Values estimated by a neural network for materials that may not exist (not simulated directly).

According to ML-r2SCAN, the (10-1) face of As1 Ca4 O13 Sn2 Ta1 [Pc] has a surface energy γ of 1.40 J/m².
According to ML-r2SCANh, ordered PbHf0.75Ti0.25O3 [Pm] (remark: without LO-TO splitting) has a highest optical phonon frequency at Γ of 796 cm-1.
According to an ML model of the study of adsorption in HSE06+D4 (starting from r2SCAN's structures), the (013) surface of PtAu2Al6 [Immm] has an E_ads of CO (HSE06+D4) of -0.86 eV.
At the ML-r2SCAN level, B3 Ba3 Mg1 O12 Ru2 [P21] shows an E_form of -2.49 eV/atom.
According to ML-r2SCAN+rVV10 with HSE06 band edges, P-1 Te3SeO8(001) on Pnma Ca2GeO4(100), fit 2 has a VBO (Te3SeO8 − Ca2GeO4) of 0.11 eV.
According to ML-r2SCAN, C4 K1 [Immm] (remark: without LO-TO splitting) has a highest optical phonon frequency at Γ of 1704 cm-1.
At the ML-HSE06 + spin-orbit coupling level, Al0.8125Ga0.1875Sb/Al0.375Ga0.625As0.625Sb0.375 on GaP(001) (remark: this method failed a lab check) shows a VBO (Al0.8125Ga0.1875Sb − Al0.375Ga0.625As0.625Sb0.375) of 0.41 eV.
According to ML-r2SCAN+rVV10 with HSE06 band edges, a substitutional Cl impurity at the Se site (Cl_Se) in Ag1 Ga1 P2 Se6 [P-31c] (in the growth that favours it most) (remark: further charges may be stable) has a defect formation energy E^f for a mid-gap Fermi level of 0.94 eV.